crystal	space group	case	method	remark	(0/1-) CTL above the VBM [eV]
AcBr2F	R3m	Cs on Ac's site	ML-HSE06	further charges may be stable	0.86
Na3Ga2RhO6	C2/m, #12	Co_{Rh}	ML-HSE06	further charges may be stable	1.72
MgF2	Pbcn, #60	S_{F}	ML-HSE06	further charges may be stable	5.75
Ag2Al2TeSe3	C2, #5	V_{Ag}	ML-DD-RSH-CAM	further charges may be stable	0.16
CaGaF5	P212121, #19	V_{Ca}	ML-r²SCAN with HSE06 band edges	further charges may be stable	2.14
Cs4AgPO4	P21/c	interstitial Cs	ML-r²SCAN with HSE06 band edges	further charges may be stable	1.92
ZnInGaO4	Cmcm, #63	N_{O}	ML-DD-RSH-CAM	further charges may be stable	2.27
La2S6O21	P-1, #2	V_{O}	ML-DD-RSH-CAM	further charges may be stable	7.15